# Approximate values from a learned model for materials that may not exist (not calculations)

junction between In0.0625Al0.9375As0.0625P0.9375 and GaP0.1875As0.8125 on a (001) GaAs substrate by ML-HSE06 + spin-orbit coupling (remark: this method failed a lab check) -> conduction band offset Ec(second layer) − Ec(first layer) 0.3 eV
Sr2TiGeN4 (I-4) by ML-evGW0 -> estimated band gap Eg 4.3 eV
Hg3S2F2 (I213) by ML-r²SCAN -> effective mass of a hole (m*h) 3 m_e
MgF3 (P321) by ML-r2SCAN+U -> effective mass of a hole (m*h) 12 m_e
ordered LuCo2Si1.5Ge0.5 (C2/m) by ML-r²SCAN -> ρ(300 K) 24 μΩ·cm
ScPdSb (P-62m) by ML-r²SCAN -> ΔHf -1.0 eV per atom
Sc2O2S(0001) [P63/mmc] covered by BaSiF6(10-10) [R-3m] by ML-r2SCAN+rVV10 with HSE06 band edges -> valence band offset Ev(film) − Ev(substrate) -5.0 eV
Li3Al2Ag3F12 (P-4) by ML-r2SCAN+rVV10 -> ΔHf -2.9 eV per atom
Na4As3Se (I-42m), neutral Na vacancy, Na-rich by ML-r2SCAN+rVV10 -> formation energy 1.7 eV
zinc(II) fluoride (P42/mnm), (110) surface, from the bulk band edges by ML-HSE06 -> valence band maximum below the vacuum level 10.4 eV
RhIn contact to O-terminated diamond(100) by ML-r²SCAN -> interface energy per unit area -1.6 J m-2
TiSi2(010) [Cmcm] on top of LaP(100) [Fm-3m] by ML-r2SCAN+rVV10 (remark: this method failed a lab check) -> work of separation (WoS) 1.7 J m-2